* Cd4At3H4ClO4 (P63mc): ML-DFT-r2SCAN Fröhlich polaron coupling constant for holes 3